Compound	Theory	Remark	Interface separation energy [J/m^2]
orthorhombic BaZnF₄(010) on top of cubic C(111), coincidence cell 2	ML-r²SCAN+rVV10	this method failed a lab check	0.77
cubic ZnSe(110) on top of hexagonal MoTe₂(0001)	ML-r²SCAN+rVV10	this method failed a lab check	0.25
tetragonal CoPt(101) on top of antifluorite Na₂O(110), coincidence cell 2	ML-r²SCAN+rVV10	this method failed a lab check	1.35
rhombohedral YI₃(0001) on top of hexagonal WC(101̄0)	ML-r²SCAN+rVV10	this method failed a lab check	0.27